Formula  Space group  Functional  Energy of the lowest plasmon mode [eV]
ScVCu2  I4/mmm  ML-r2SCAN  14